Q: What does ML-HSE give for the point defect Snᵢ in Be₂SnSiN₄ [Pc] (remark: further charges may be stable)?
A: The (-/0) level relative to the valence band maximum is 3.57 eV.

Q: What does ML-HSE give for the point defect Hf_Nb in Au₃NbTe₄ [P4̄3m] (remark: further charges may be stable)?
A: The (-/0) level relative to the valence band maximum is 0.04 eV.

Q: What does ML-r2SCAN with HSE06 band edges give for the point defect O_F in SrMgF₄ [Cmc2₁] (remark: further charges may be stable)?
A: The (-/0) level relative to the valence band maximum is 4.33 eV.

Q: What does ML-r2SCAN+rVV10 with HSE06 band edges give for the point defect Li_Be in Be₃Si₂₅As₁₄ [R3̄m] (remark: further charges may be stable)?
A: The (-/0) level relative to the valence band maximum is 0.07 eV.

Task: estimate the ML-r2SCAN with HSE06 band edges result for the point defect Li_Zn in MnZnTeO [P3m1] (remark: further charges may be stable).
Answer: (-/0) level relative to the valence band maximum 0.11 eV

Q: What does ML-HSE give for the point defect N_Se in In₂SSe₂ [I4₁md] (remark: further charges may be stable)?
A: The (-/0) level relative to the valence band maximum is 1.10 eV.

Task: estimate the ML-HSE result for the point defect Mo_Hf in Hf₃ZrO₈ [P1] (remark: further charges may be stable).
Answer: (-/0) level relative to the valence band maximum 3.75 eV

Q: What does ML-HSE give for the point defect V_As in Sr₃Ga₂As₄ [C2/c] (remark: further charges may be stable)?
A: The (-/0) level relative to the valence band maximum is 0.73 eV.

Task: estimate the ML-HSE result for the point defect N_La in La₂(CN₂)₃ [C2/c] (remark: further charges may be stable).
Answer: (-/0) level relative to the valence band maximum 1.94 eV

Task: estimate the ML-r2SCAN with HSE06 band edges result for the point defect Li_Nb in Li₆TaNbSe₈ [F4̄3m] (remark: further charges may be stable).
Answer: (-/0) level relative to the valence band maximum 1.44 eV

Q: What does ML-HSE give for interstitial O in Ra2Sc2O5 [Ima2] (remark: further charges may be stable)?
A: The (-/0) level relative to the valence band maximum is 1.10 eV.

Q: What does ML-r2SCAN with HSE06 band edges give for N on Te's site in OsTe2 [Pnnm] (remark: further charges may be stable)?
A: The (-/0) level relative to the valence band maximum is 0.66 eV.